Estimates for ideal, clean interfaces

{"formula": "SnS (100) covered by CaGa2As2 (11-20)", "xc": "estimated r2SCAN+rVV10", "work of interfacial separation [J/m2]": 0.46}
{"formula": "Cu3Au(111) on Ti-ended TiB2(0001) (aluminium diboride structure)", "xc": "estimated r2SCAN+rVV10", "remark": "this method has passed no lab check, and failed one on pairs that react", "work of separation (WoS) [J/m2]": 4.24}